Estimated by a model fitted to DFT

Crystal; Theory; Remark; Result
Fd3̄m C (111)/Cmcm YBO₃ (100) junction; estimated r2SCAN+rVV10; -; work of interfacial separation 1.1 J m-2
P4/mmm TiAlN₂ (001) [rock salt (100)]/Fm3̄m Fe₃Si (111) junction; estimated r2SCAN+rVV10; -; work of interfacial separation 3.6 J m-2
F4̄3m CdTe (110)/I4/mmm Ca₄Sb₂O (001) junction; estimated r2SCAN+rVV10; -; work of interfacial separation 0.4 J m-2
Fd-3m LaRu2(111) on Pm-3m NbRh3(111); estimated r2SCAN+rVV10; -; work of interfacial separation 3.5 J m-2
Cm AlGa₃N₄ (010) [wurtzite (11-20)]/Fd3̄m ZnAl₂O₄ (111) junction; estimated r2SCAN+rVV10; -; work of interfacial separation 2.3 J m-2
Pm3̄m CoGa (110)/Pbam Ru₅Si₃ (100) junction; estimated r2SCAN+rVV10; -; work of interfacial separation 3.7 J m-2
film of Pt (111) on Al-terminated 211 MAX-type Nb₂AlC (0001); estimated r2SCAN+rVV10; this method has passed no lab check, and failed one on pairs that react; work of separation (WoS) 5.2 J m-2
P6/mmm SrAg5(0001) on P63/mmc Hf(10-10); estimated r2SCAN+rVV10; -; work of interfacial separation 2.8 J m-2